| compound | theory | density [g/cm³] |
|---|---|---|
| a-As–Sb–Te–Se (36 at.% As, 5 at.% Sb, 32 at.% Te and 27 at.% Se) | an ML model of a learned potential | 4.97 |
| amorphous S oxynitride with 17% N | an ML model of a learned potential | 2.99 |
| amorphous Al49La20Mg16Si15 oxide | an ML model of a learned potential | 3.69 |
| a-SrSiOx (Sr:Si = 79:21) | an ML model of a learned potential | 4.12 |
| a-Si-Sr-O-N (cation ratio Si:Sr = 71:29, N/(N+O) = 0.18) | an ML model of a learned potential | 3.13 |
| amorphous Si63Mg37 oxynitride with 7% N | an ML model of a learned potential | 2.55 |
| a-Ta-Si-Y-O-N (cation ratio Ta:Si:Y = 38:37:25, N/(N+O) = 0.22) | an ML model of a learned potential | 5.50 |
| a-SiMgTaAlOx (Si:Mg:Ta:Al = 41:40:11:8) | an ML model of a learned potential | 3.38 |
| a-Ge–Sb–Te–S (15 at.% Ge, 13 at.% Sb, 22 at.% Te and 50 at.% S) | an ML model of a learned potential | 3.86 |
| a-Ge–Si–Sb–S (8 at.% Ge, 19 at.% Si, 21 at.% Sb and 52 at.% S) | an ML model of a learned potential | 2.92 |
| a-SiTaLaOx (Si:Ta:La = 55:30:15) | an ML model of a learned potential | 4.41 |
| amorphous Al42Si39La19 oxide | an ML model of a learned potential | 3.37 |
| amorphous La42Ta31Sb27 oxide | an ML model of a learned potential | 6.07 |
| amorphous Ga21As11Ge4S64 | an ML model of a learned potential | 2.99 |
| a-MgTiYOx (Mg:Ti:Y = 50:32:18) | an ML model of a learned potential | 4.06 |
| a-Si-Al-O-N (cation ratio Si:Al = 69:31, N/(N+O) = 0.33) | an ML model of a learned potential | 2.69 |
| amorphous Si57Ta35Al8 oxide | an ML model of a learned potential | 3.88 |
| a-AlSiScTiOx (Al:Si:Sc:Ti = 53:18:15:14) | an ML model of a learned potential | 3.04 |
| a-Si-La-Sc-O-N (cation ratio Si:La:Sc = 42:33:25, N/(N+O) = 0.26) | an ML model of a learned potential | 4.43 |
| a-TiSiTaOx (Ti:Si:Ta = 64:28:8) | an ML model of a learned potential | 3.84 |
| a-Si–Te–S (24 at.% Si, 32 at.% Te and 44 at.% S) | an ML model of a learned potential | 3.04 |
| a-Ge–Si–As–Se (9 at.% Ge, 25 at.% Si, 27 at.% As and 39 at.% Se) | an ML model of a learned potential | 3.75 |
| a-Ge–Te–Se (55 at.% Ge, 18 at.% Te and 27 at.% Se) | an ML model of a learned potential | 4.94 |
| amorphous Si58Sr38Ti4 oxynitride with 14% N | an ML model of a learned potential | 3.36 |
| amorphous Si49Sc29Y11Al11 oxynitride with 37% N | an ML model of a learned potential | 3.39 |
| amorphous La47Si33Al20 oxide | an ML model of a learned potential | 4.56 |
| a-Ga–Ge–S (14 at.% Ga, 38 at.% Ge and 48 at.% S) | an ML model of a learned potential | 3.66 |
| a-Ge–Sb–Te–Se (12 at.% Ge, 15 at.% Sb, 28 at.% Te and 45 at.% Se) | an ML model of a learned potential | 4.94 |
| a-Si-Ta-Al-Y-O-N (cation ratio Si:Ta:Al:Y = 39:38:17:6, N/(N+O) = 0.22) | an ML model of a learned potential | 4.90 |
| a-Ga–As–Se–S (11 at.% Ga, 7 at.% As, 65 at.% Se and 17 at.% S) | an ML model of a learned potential | 3.92 |
| a-Ge–As–Te–Se (23 at.% Ge, 18 at.% As, 46 at.% Te and 13 at.% Se) | an ML model of a learned potential | 5.02 |
| amorphous As23Te77 | an ML model of a learned potential | 5.65 |